{"compound": "Ta8Si3Ir8Rh", "space_group": "P-3, #147", "system": "(0001) face", "method": "ML-DFT (r2SCAN)", "E_ads(O) from r2SCAN [eV]": -1.57}
{"compound": "K2Na2CeSe4", "space_group": "C2/m, #12", "method": "ML-r2SCAN+rVV10", "effective mass of a hole (m*h) [m₀]": 2.63}